Estimates, from a fitted model

Datasheet — ZnBa₂S₅
ML-estimated band gap ........ 2.8 eV
The room-temperature ML-estimated band gap for ErNdP₂O₈ is approximately 8.15 eV.
Be2Ge? ML-estimated band gap is 1.5 eV.
The ML-estimated band gap of Al₀.₈₃Cd₀.₁₇Sb₀.₄₅Te₀.₅₅ is of order 1.71 eV.